Estimates from a network trained on simulations for materials that may not exist (not calculations):

With ML-r²SCAN, we obtain for Ca3N2 (R32) a hole eff. mass of 3.4 m0. With ML-r²SCAN+U, we obtain for ZrVSn2O7 (C2/c) a hole eff. mass of 9.8 m0. Calculations on rhombohedral S<sub>6</sub>TeZn<sub>3</sub> (R3, no. 146) with ML-r²SCAN yield a hole eff. mass of 0.97 m0. Calculations on rhombohedral Ag<sub>2</sub>Se<sub>5</sub>SrTmY (R3m, no. 160) with ML-r²SCAN yield a hole eff. mass of 0.53 m0. With ML-r²SCAN, we obtain for hexagonal chlorapatite Ca<sub>5</sub>ClO<sub>12</sub>P<sub>3</sub> a hole eff. mass of 5.2 m0. With ML-r²SCAN+U, we obtain for NiGeO3 (C2/c) a hole eff. mass of 4.7 m0. With ML-r²SCAN+rVV10, we obtain for AgBH12C14S2F6 (P-1) a hole eff. mass of 3.9 m0. Calculations on rhombohedral MgGeF<sub>6</sub> (magnesium hexafluorogermanate) (R-3, no. 148) with ML-r²SCAN+rVV10 yield a hole eff. mass of 11.0 m0.